Machine-learning estimates, not calculations

| crystal | theory | remark | result |
|---|---|---|---|
| Fm-3m Ir(111) on I41/amd TiO2(112) | surrogate r2SCAN+rVV10 | this method failed a lab check: work of separation | ideal work of separation (W_sep) 1.09 J/m² |
| rhombohedral RbTmS2(0001)/rhombohedral Ba2NF(01-12) stack | surrogate r2SCAN+rVV10 | - | ideal work of separation (W_sep) 1.34 J/m² |
| P-3m1 Ta2C(01-11) on I-42d CuPN2(110) | surrogate r2SCAN+rVV10 | this method failed a lab check: work of separation | ideal work of separation (W_sep) 3.31 J/m² |
| tetragonal CuInSe2(110)/orthorhombic CaBr2(010) stack | surrogate r2SCAN+rVV10 | - | ideal work of separation (W_sep) 0.31 J/m² |
| trigonal MgI2(0001)/trigonal CaO2H2(0001) stack | surrogate r2SCAN+rVV10 | - | ideal work of separation (W_sep) 0.18 J/m² |
| R-3m KPrS2(10-14) on F-43m InAs(100) | surrogate r2SCAN+rVV10 | - | ideal work of separation (W_sep) 0.62 J/m² |
| YSi(111)/Al(111) interface | surrogate r2SCAN+rVV10 | this method has passed no lab check, and failed one on pairs that react | separation work 1.74 J/m² |
| monoclinic Nb2Se3(10-1)/tetragonal MoSi2(001) stack | surrogate r2SCAN+rVV10 | - | ideal work of separation (W_sep) 0.91 J/m² |
| hexagonal Nb2AlC(0001)/rhombohedral BiAlO3(11-20) stack | surrogate r2SCAN+rVV10 | this method failed a lab check: work of separation | ideal work of separation (W_sep) 3.95 J/m² |
| orthorhombic ScSi(001)/TiO2(112) [I4_1/amd] stack | surrogate r2SCAN+rVV10 | this method failed a lab check: work of separation | ideal work of separation (W_sep) 1.54 J/m² |
| bcc W(110)/cubic LaP(100) stack | surrogate r2SCAN+rVV10 | this method failed a lab check: work of separation | ideal work of separation (W_sep) 2.62 J/m² |
| P63/mmc Ta4AlC3(0001) on P-62m CaAgAs(10-10) | surrogate r2SCAN+rVV10 | this method failed a lab check: work of separation | ideal work of separation (W_sep) 2.99 J/m² |
| vacancy-ordered double perovskite Cs2ZrCl6(100)/rhombohedral Ga2O3(01-12) stack | surrogate r2SCAN+rVV10 | - | ideal work of separation (W_sep) 0.31 J/m² |
| cubic Mo3Ge(110)/cubic SiC2N4(110) stack | surrogate r2SCAN+rVV10 | this method failed a lab check: work of separation | ideal work of separation (W_sep) 1.34 J/m² |
| TiAl-terminated Ti3AlN(001)/Tl(0001) interface | surrogate r2SCAN+rVV10 | this method has passed no lab check, and failed one on pairs that react | separation work 1.56 J/m² |
| rhombohedral Ba2NF(10-14)/cubic SrTiO3(110) stack | surrogate r2SCAN+rVV10 | - | ideal work of separation (W_sep) 1.1 J/m² |
| rhombohedral MgAl2Se4(0001)/cubic SiC2N4(110) stack | surrogate r2SCAN+rVV10 | - | ideal work of separation (W_sep) 0.15 J/m² |
| P6/mmm BaAg5(10-10) on Pm-3m NbIr3(100) | surrogate r2SCAN+rVV10 | - | ideal work of separation (W_sep) 2.93 J/m² |
| rhombohedral Ni3C(01-12)/trigonal Ti3O(0001) stack | surrogate r2SCAN+rVV10 | - | ideal work of separation (W_sep) 5.28 J/m² |
| hexagonal La(0001)/orthorhombic ThS2(001) stack | surrogate r2SCAN+rVV10 | this method failed a lab check: work of separation | ideal work of separation (W_sep) 1.72 J/m² |
| hexagonal Cd(0001)/trigonal CaSb2O6(10-12) stack | surrogate r2SCAN+rVV10 | this method failed a lab check: work of separation | ideal work of separation (W_sep) 0.98 J/m² |
| tetragonal Pd4Se(001)/cubic LuS(100) stack | surrogate r2SCAN+rVV10 | - | ideal work of separation (W_sep) 3.3 J/m² |
| rhombohedral LaAlO3(10-14)/trigonal BaSb2O6(10-11) stack | surrogate r2SCAN+rVV10 | - | ideal work of separation (W_sep) 1.43 J/m² |
| Au(111) on Mo-ended Mo3Si(110) (A15 structure) | surrogate r2SCAN+rVV10 | this method has passed no lab check, and failed one on pairs that react | separation work 3.38 J/m² |